Surrogate-model predictions for real and hypothetical materials (not first-principles results)

formula & space group & system & functional & surface energy γ [J m⁻²] \\
\hline
Li8As2Se & R-3m & (10-11) surface & ML-r²SCAN+rVV10 & 0.57 \\
Mg5MnO6(51-1) slab & C2/m & - & ML-r²SCAN+U & 1.09 \\
AsCoNa(001) slab & P4/nmm & - & ML-DFT (PBEsol) & 0.26 \\
F8MgRb6(100) slab & Fm-3m & - & ML-r2SCAN meta-GGA & 0.21 \\
Fe24O48SbSc7(11-1) slab & P1 & - & ML-r2SCAN meta-GGA & 1.11 \\
LiO10V4(011) slab & Pmn21 & - & ML-r²SCAN+U+rVV10 & 0.52 \\
H8Si12C4O23F2(100) slab & P1 & - & ML-r2SCAN meta-GGA & 0.23 \\
B8Co8TaY3(10-1) slab & C2 & - & ML-r2SCAN meta-GGA & 2.33 \\
Ba2GaPt3(001) slab & Pmm2 & - & ML-r2SCAN meta-GGA & 0.67 \\
B2CaGeO6(10-10) slab & R-3 & - & ML-r2SCAN meta-GGA & 1.06 \\
TaON & C2/m & (131) surface & ML-r2SCAN meta-GGA & 1.11 \\
ordered Si0.5Ge0.5(110) slab & F-43m & - & ML-r2SCAN meta-GGA & 1.38 \\